Calculated results with some random noise added

low quartz (SiO2), N–N defect pair (N(O)–N(O)); approximate HSE06 hybrid DFT; transition level above valence band (-1/-2): 4.47 eV
4H-SiC, S–vacancy defect pair (S(C)–V(C)); approximate HSE06 hybrid DFT; binding energy (positive if they attract) (Fermi level at mid-gap): 0.88 eV
polar orthorhombic HfO2 in No. 29, N–Sr defect pair (N(O)–Sr(Hf)); approximate HSE06 hybrid DFT (remark: the host may rearrange around N_O–Sr_Hf(+5); N_O–Sr_Hf(+5) may not be converged; the host may rearrange around N_O–Sr_Hf(+3)); transition level below conduction band (+5/+3): 4.72 eV
monoclinic ZrO2, Nb–Y defect pair (Nb(Zr)–Y(Zr)); approximate HSE06 hybrid DFT; binding energy (positive if they attract) (Nb_Zr(0) + Y_Zr(-1) → Nb_Zr–Y_Zr(-1)): 0.51 eV
bcc Nb, Nb-vacancy-assisted migration of Nb-site vanadium; approximate r2SCAN meta-GGA; migration barrier (in all three dimensions): 0.97 eV
wurtzite GaN in P63mc, C on Ga's site next to Li on Ga's site; approximate HSE06 hybrid DFT; binding energy (positive if they attract) (between neutral defects): 4.09 eV
α-quartz GeO2, O-vacancy-assisted migration of O-site N, q=-1; approximate r2SCAN meta-GGA (remark: At the highest saddle the closed shell isn't the lowest electronic state); migration barrier (in all three dimensions): 3.26 eV
diamond cubic Si, In–Te defect pair (In(Si)–Te(Si)); approximate HSE06 hybrid DFT; transition level above valence band (+1/0): 1.17 eV
zinc blende GaSb, migration of the Zr interstitial, q=+1, unpaired electrons: 3; approximate r2SCAN meta-GGA (remark: If the spin changes on the way, to 1 unpaired electrons, the barrier in r2SCAN could be as low as 1.47 eV); migration barrier (in all three dimensions): 2.18 eV
BN in F-43m, N vacancy; approximate HSE06 hybrid DFT (remark: v_N(-3) can rearrange into a lower defect; v_N(-3) has rearranged away from the named sites; v_N can rearrange into a lower defect; at or just beyond a band edge in HSE06); transition level above valence band (-1/-3): 5.98 eV
2H-MoS2 in No. 194, N–vacancy defect pair (N(S)–V(Mo)); approximate HSE06 hybrid DFT (remark: the host may rearrange around N_S–v_Mo(-2); the host may rearrange around N_S–v_Mo(-3); N_S–v_Mo(-3) may not be converged; N_S–v_Mo can rearrange into a lower defect); transition level below conduction band (-2/-3): -0.06 eV
2H-AlN, C–Ti defect pair (C(N)–Ti(Al)); approximate HSE06 hybrid DFT; binding energy (positive if they attract) (C_N(0) + Ti_Al(+1) → C_N–Ti_Al(+1)): 0.42 eV
zincite (ZnO), N–S defect pair (N(O)–S(O)); approximate HSE06 hybrid DFT (remark: N_O–S_O can rearrange into a lower defect); transition level above valence band (0/-1): 1.6 eV
monoclinic Ga2O3, Ca–vacancy defect pair (Ca(Ga)–V(Ga)); approximate HSE06 hybrid DFT (remark: Ca_Ga–v_Ga(+3) can rearrange into a lower defect; the host may rearrange around Ca_Ga–v_Ga(+3); Ca_Ga–v_Ga can rearrange into a lower defect; v_Ga(+2) can rearrange into a lower defect; the host may rearrange around v_Ga(+2); v_Ga can rearrange into a lower defect); binding energy (positive if they attract) (Fermi level at the host's own trapped hole's level): 1.33 eV
α-Al2O3 in R-3c, Cl on O's site next to Mg on Al's site; approximate HSE06 hybrid DFT; binding energy (positive if they attract) (Cl_O(+1) + Mg_Al(+1) → Cl_O–Mg_Al(+2)): 0.95 eV
zinc blende SiGe, vacancy–O defect pair (V(Ge)–O(i)), atomically ordered alloy; approximate HSE06 hybrid DFT (remark: v_Ge–O_i can rearrange into a lower defect; v_Ge(0) can rearrange into a lower defect); binding energy (positive if they attract) (between neutral defects): 2.13 eV
HfZrO4 in Pc, Al on Zr's site next to Al on Zr's site, an ordered alloy; approximate HSE06 hybrid DFT; binding energy (positive if they attract) (Fermi level at the conduction band's bottom): 0.02 eV
zinc-blende GaAs in F-43m, As on Ga's site next to Si on Ga's site; approximate HSE06 hybrid DFT (remark: the host may rearrange around As_Ga–Si_Ga(-1); at or just beyond a band edge in HSE06); transition level above valence band (+1/-1): 1.05 eV
zircon-type ZrSiO4, La–N defect pair (La(Zr)–N(O)); approximate HSE06 hybrid DFT (remark: La_Zr–N_O(+4) may not be converged; the host may rearrange around La_Zr–N_O(+4); N_O(+5) can rearrange into a lower defect; N_O(+5) may not be converged; the host may rearrange around N_O(+5)); binding energy (positive if they attract) (La_Zr(-1) + N_O(+5) → La_Zr–N_O(+4)): 1.45 eV
rhombohedral LaAlO3 in No. 167, Si–vacancy defect pair (Si(Al)–V(La)); approximate HSE06 hybrid DFT (remark: the host may rearrange around Si_Al–v_La(+2); a lower state of Si_Al–v_La(+2) may be missing); binding energy (positive if they attract) (Si_Al(+1) + v_La(+1) → Si_Al–v_La(+2)): 0.37 eV
bixbyite In2O3 in Ia-3, Ge on In's site next to Zn on In's site; approximate HSE06 hybrid DFT; binding energy (positive if they attract) (Ge_In(+1) + Zn_In(-1) → Ge_In–Zn_In(0)): 0.61 eV
rock salt TiN, Ti-vacancy-assisted migration of Ti-site Ru; approximate r2SCAN meta-GGA (remark: The lowest form has the vacancy as far from the guest as the definition allows, so they may repel, and be kept together only by the definition); migration barrier (in all three dimensions): 3.64 eV
beta-Si3N4 in No. 176, O–H defect pair (O(N)–H(i)); approximate HSE06 hybrid DFT (remark: the host may rearrange around O_N–H_i(0)); transition level above valence band (+2/0): 1.62 eV
CuAu-type InGaAs2, Si–vacancy defect pair (Si(Ga)–V(In)), atomically ordered alloy; approximate HSE06 hybrid DFT (remark: Si_Ga–v_In(-1) can rearrange into a lower defect; Si_Ga–v_In can rearrange into a lower defect; v_In can rearrange into a lower defect); binding energy (positive if they attract) (Si_Ga(+1) + v_In(-2) → Si_Ga–v_In(-1)): 0.66 eV